ML-r2SCAN+rVV10 gives Pnna GeAsSe(001) on Pnma LaGaO3(100) a shortest distance across of 3.0 Å.
ML-r2SCAN+rVV10 predicts that C2/m SrBi2O4(100) on P-1 HfZrO4(001) [baddeleyite (001)] has a shortest distance across of 2.2 Å.
ML-r2SCAN+rVV10 predicts that a film of cubic NaCl(110) on cubic SrTiO3(110), fit 2 has a shortest distance across of 2.2 Å.
ML-r2SCAN+rVV10 predicts that a film of hexagonal MgTe(10-10) on cubic C(100) has a shortest distance across of 2.2 Å.